Surrogate-model predictions

ML-predicted r2SCAN+rVV10 run on Pm-3m LaMg(110) on P4/nmm BaHCl(001) (remark: this method failed a lab check: work of separation) finished: work of separation = 0.37 J/m²